## Cs2KMn4TlCl12 (Cmmm)
ML-r²SCAN+U+rVV10 results
formation energy: -1.8 eV atom⁻¹